crystal	space group	system	functional	remark	result
Mo0.66Zr0.18Si0.16 metallic glass	-	-	ML-r2SCAN	a learned potential made the glass; the modulus is about 15% above a fully relaxed glass's	Young's modulus 157 GPa
monoclinic Hf3Pa9CrSi3B7	Cm	-	ML-r2SCAN	-	plasma frequency 1.78 eV
monoclinic Si2TeSe2	Cc	-	ML-HSE06	-	estimated band gap 2.40 eV
trigonal Y6NiTe2	P-3m1	-	ML-r²SCAN+rVV10	-	shear modulus 30.9 GPa
GaAs0.0625P0.3125Sb0.625/InAlAs (In content 56.25%) heterostructure, coherently strained to (001)-oriented GaSb	-	-	ML-HSE06+SOC	this method failed a lab check	electron barrier from the first layer into the second -0.09 eV
trigonal LiK2ScV2O8 (0001)	P-3m1	-	ML-r2SCAN	-	surface energy 0.43 J/m²
C2/c Cu6Sn5(001) on Cm ScAl3N4(010) [wurtzite (11-20)]	-	-	ML-r²SCAN+rVV10 with HSE06 band edges	this method failed a lab check	electron barrier 2.40 eV
Ni	Fm-3m	dilute Al solute	ML-r2SCAN	-	heat of solution from its element -1.50 eV
Ga2Te2S	Cc	(010) surface, from the bulk band edges	ML-HSE06	-	ionization potential 5.74 eV
tetragonal Y2CoGa8 (100)	P4/mmm	-	ML-r2SCAN	-	work function 4.17 eV
Zn(0001) on V2C(110) (ζ-Fe2N structure)	-	-	ML-r²SCAN+rVV10	this method failed a lab check	work of separation 3.11 J/m²
hexagonal LaPtAl	P-62m	-	ML-r²SCAN+rVV10	-	shear modulus 36.7 GPa
Zn5O4S	Cmc21	-	ML-r2SCAN	without LO-TO splitting	highest zone-center phonon frequency 544 cm⁻¹
LaSc0.25In0.75O3/KTaO3 heterostructure, coherently strained to (001)-oriented LaInO3	-	-	an ML model of a dielectric-dependent hybrid+SOC	this method failed a lab check	electron barrier from the first layer into the second -1.86 eV
orthorhombic CuHg2SbI2	Fdd2	-	ML-HSE06	-	formation energy -0.18 eV per atom
TaC(001) (rock salt structure) covered by Sn(100)	-	-	ML-r²SCAN+rVV10	this method failed a lab check	work of separation 1.19 J/m²
NdTe(100)/hexagonal C(0001) stack	-	-	ML-r²SCAN+rVV10	this method failed a lab check	work of separation 0.51 J/m²
Ti3Au/GaN(0001) stack	-	-	ML-r²SCAN with HSE06 band edges	this method failed a lab check	electron barrier 0.53 eV
orthorhombic Ba2AsGaO5	Imma	Mn substituting for Ga	ML-r²SCAN with HSE06 band edges	further charges may be stable	transition level above valence band (0/-1) 2.01 eV
tetragonal YAlAsO	P4/nmm	-	ML-HSE06	-	estimated band gap 0.00 eV
Sr3Hg3O5	C2/m	-	ML-r2SCAN	-	bulk modulus 59 GPa
monoclinic BaMo3O6(AsO4)2	P2_1/m	-	ML-HSE06	-	estimated band gap 2.80 eV
cubic ZrCoPdZn	F-43m	-	ML-r2SCAN	-	resistivity at 300 K 24.5 μΩ cm
monoclinic Mn2HfS6	C2/m	-	ML-r²SCAN+rVV10	-	estimated band gap 0.62 eV
hexagonal CrZrCSe	P6_3mc	-	ML-r2SCAN	-	plasma frequency 2.10 eV
C49-TiSi2 on AlN(000-1)	-	-	ML-r²SCAN with HSE06 band edges	this method failed a lab check	electron barrier 2.27 eV
hexagonal CaLa4Si3O13	P-6	-	ML-r2SCAN	-	formation energy -3.55 eV per atom
a-SiScAlOxNy (Si:Sc:Al = 75:16:9, O:N = 79:21)	-	-	ML-r2SCAN	a learned potential made the glass	estimated gap with tail states 3.39 eV
CuAu(101) on YAlO3(001) (orthorhombic perovskite structure)	-	-	ML-r²SCAN+rVV10 with HSE06 band edges	-	electron barrier 3.84 eV
triclinic ordered Zr0.75Ti0.25O2	P-1	-	ML-r2SCAN	-	electronic permittivity 5.24
AlPSb (Sb content 93.75%)/In0.9375Al0.0625As0.6875P0.3125 heterostructure, coherently strained to (001)-oriented Al0.0625Ga0.9375Sb	-	-	ML-HSE06+SOC	this method failed a lab check	electron barrier from the first layer into the second -1.16 eV
monoclinic LiPSeS2	C2/m	-	ML-r²SCAN, quasi-harmonic to first order	-	mean linear thermal expansion at 300 K by r2SCAN 28.9 10⁻⁶/K